| Formula | Space group | Case | Functional | Ionization potential [eV] |
|---|---|---|---|---|
| SrCaCO4 (10-1) surface | P21/m, no. 11 | from the bulk band edges | ML-HSE06 | 6.0 |
| RbGdS2 (10-14) surface | R-3m, no. 166 | from the bulk band edges | ML-HSE06 | 5.2 |
| Mg3YFeO6 (10-11) surface | R-3c, no. 167 | from the bulk band edges | ML-r2SCAN+U | 5.2 |
| CuBiSe2 | Pnma | (102) surface, from the bulk band edges | ML-HSE06 | 5.2 |
| La4Te3W3O24 (110) surface | Cc, no. 9 | from the bulk band edges | ML-r2SCAN+U | 7.1 |
| C2H2F3TlO4S (100) surface | P21/c, no. 14 | from the bulk band edges | ML-HSE06 | 7.5 |
| SnHfSe4 (010) surface | Cmmm, no. 65 | from the bulk band edges | ML-HSE06 | 6.2 |
| Pb3OI3Br | P21/m | (012) surface, from the bulk band edges | ML-HSE06 | 6.6 |